Estimated by a model fitted to DFT

Formula  Symmetry  System  Functional  Result
monoclinic HfO2  -  carbon at an oxygen site paired with tungsten substituting for hafnium  ML-HSE06  energy released by the reaction C_O(-2) + W_Hf(-1) → C_O–W_Hf(-3) -0.04 eV
β-Ga2O3  -  Sc_Ga-H_i pair  ML-predicted HSE06  E_B (neutral) 0.09 eV
α-Al2O3  -  complex of tellurium on the oxygen site and a V_O vacancy  surrogate HSE06  energy gain upon Te_O(0) + v_O(+1) → Te_O–v_O(+1) 1.41 eV
alpha-quartz SiO2  P3221  Cu interstitial in the first coordination shell of substitutional Ge on the Si site  estimated HSE06  binding energy of the complex formed via Ge_Si(0) + Cu_i(-1) → Ge_Si–Cu_i(-1) 1.75 eV
zinc-blende SiGe  -  nearest-neighbor pair of oxygen on the silicon site and boron on the silicon site, an ordered alloy  estimated HSE06  neutral complex dissociation energy 0.84 eV